1. Be2CON2(10-10) surface [P6_3cm, No. 185], from the bulk band edges: ML-HSE06 ionization potential 6.90 eV
2. Al24.9Si11Sr6.3O42.2N15.6 glass: ML-r²SCAN (remark: a learned potential made the glass) formation energy -2.56 eV/atom
3. K3NdThIn2As2Se11 [C2/c, No. 15]: ML-r²SCAN+rVV10 (remark: 4f levels left out) predicted band gap 1.67 eV
4. hexagonal V2AlC(0001)/cubic CoO(100) interface: ML-r²SCAN+rVV10 with HSE06 band edges (remark: this method failed a lab check) electron barrier 1.94 eV
5. SiB2.448 glass (2.494 g/cm3): ML-r²SCAN+rVV10 (remark: a learned potential made the glass) formation energy 0.28 eV/atom
6. Cd2BeTe3 [P2_1/c, No. 14]: ML-r²SCAN electronic permittivity by r2SCAN 7.34
7. interface between amorphous Ba2Nd2O5 and GaN: ML-r²SCAN with hybrid band edges (remark: a learned potential made the glass; this method failed a lab check; 4f levels left out) electron barrier 1.12 eV
8. monolayer WSSe (Se side down) on ZrSiTe: ML-r²SCAN+rVV10 unrelaxed work of separation 0.29 J/m²
9. SrSnO3/BiGaO3 heterostructure (substrate: CaZr0.5Ge0.5O3(001)): an ML model of a dielectric-dependent hybrid with spin–orbit coupling (remark: this method failed a lab check) hole barrier from the first layer into the second -1.72 eV
10. AlGaAs (Al content 43.75%)/InAlP (In content 6.25%) heterostructure (substrate: GaP(001)): ML-HSE06 with spin–orbit coupling (remark: this method failed a lab check) hole barrier from the first layer into the second 0.98 eV
11. Rb2Ag3IO6 [C2/m, No. 12]: ML-HSE06 predicted band gap 2.02 eV
12. tungstia (WO3) [Pna2_1, No. 33], substitutional Co impurity at the W site (CoW), under the most favorable growth conditions for the defect: ML-r²SCAN with HSE06 band edges (remark: further charges may be stable) formation energy with Fermi level in mid gap 3.82 eV
13. baddeleyite-type ZrO2(001)–CuAu(101) interface: ML-r²SCAN+rVV10 with HSE06 band edges electron barrier 1.46 eV
14. AgAlTe2 [I-42d], neutral Ag vacancy, Ag-rich: ML-r²SCAN formation energy 0.57 eV
15. SbSe9 glass: ML-r²SCAN with HSE06's shift (remark: a learned potential made the glass; this method failed a lab check) predicted Tauc gap 1.32 eV
16. scandium monocarbide (ScC) [Fm-3m, No. 225]: ML-r²SCAN, quasi-harmonic to first order mean linear thermal expansion at 300 K by r2SCAN 7.7 10⁻⁶/K
17. Mg32Np4AuN3(0001) surface [P-3m1, No. 164]: an ML model of the study of adsorption in HSE06+D4 (starting from r²SCAN's structures) adsorption energy of O by HSE06+D4 -1.87 eV
18. Bi2NiF8 [C2/m, No. 12]: ML-HSE06 formation energy -2.38 eV/atom
19. Ag3Mn2RhO6 [I-42m, No. 121]: ML-r²SCAN+U plasma frequency 1.27 eV
20. amorphous SiO2/HfO2 with an oxide layer of 50% In and 50% Ta: ML-r²SCAN (remark: a learned potential made the glass; this method failed a lab check; the HfO2 is largely crystalline) threshold shift -0.124 V
21. rhombohedral GeSb2Te4(0001) on top of tetragonal AlGaAs2(100) [zincblende (110)]: ML-r²SCAN+rVV10 with HSE06 band edges valence offset (film less substrate) 0.33 eV
22. C14H12AgN3O5 [P-1]: ML-r²SCAN+rVV10 predicted band gap 2.27 eV
23. Bi2CoTiO6 [P2_1/c, No. 14]: ML-r²SCAN+U formation energy -1.92 eV/atom
24. Ti21.7Si13.9O50.9N13.5 glass: an ML model of a learned potential density 3.54 g/cm³
25. Y2In on SiGe(001): ML-r²SCAN interface energy -0.88 J/m²
26. amorphous Si42Al30Lu28 oxynitride with 50% N: ML-r²SCAN+rVV10 (remark: a learned potential made the glass) formation energy -2.27 eV/atom
27. strontium pyroantimonate (Sr2Sb2O7) [C2/m, No. 12], (010) face, from the bulk band edges: ML-HSE06 ionization potential 6.24 eV
28. TaZn5 [Cmmm]: ML-r²SCAN formation energy -0.01 eV/atom
29. Mg3Sn2Bi2 [C2/m]: ML-r²SCAN+rVV10 plasma frequency 3.98 eV
30. AgRhMo2O8 [I222, No. 23]: ML-r²SCAN predicted band gap 1.44 eV
31. Ni2CrO5 [I41/amd]: ML-r²SCAN+U predicted band gap 0.60 eV
32. Fr3Sr3Hg6Bi2Sb6 [P3m1, No. 156]: ML-r²SCAN bulk modulus 26.0 GPa